The (110) surface of Pa2CoSi2 (space group P4/mbm) was studied in ML-r²SCAN, where its work function equals 3.40 eV.

PaBa2Sb3 (space group #12) was studied in ML-r²SCAN and r²SCAN+rVV10, where its static dielectric constant equals 26.1.

Within ML-r²SCAN+rVV10 with HSE06 band edges, P63/mmc Sr(0001) on R3m Sb2TeSe2(0001) (remark: this method failed a lab check) is found to have an electron barrier of -0.25 eV.

Within ML-r²SCAN, Hf3Ca4O10 (space group #139) is found to have an electronic permittivity of 3.88.

the AlPSb (Sb fraction 0.125)/Al0.125Ga0.875As0.5625Sb0.4375 interface grown on GaAs(001) was studied in ML-HSE06 with spin–orbit coupling (remark: this method failed a lab check), where its hole barrier from the first layer into the second equals -1.08 eV.

Al on Si's site in MgSi3Ge2As6 (space group R3m) (in the growth that favours it most) was studied in ML-r²SCAN+rVV10 with HSE06 band edges (remark: further charges may be stable), where its formation energy with Fermi level in mid gap equals 0.23 eV.

Within ML-HSE, Cu2SrGeS4 (space group #152) is found to have an estimated band gap of 2.43 eV.

amorphous Si64La19Al17 oxide was studied in ML-r²SCAN with HSE06's shift (remark: a learned potential made the glass; this method failed a lab check), where its estimated Tauc gap equals 6.61 eV.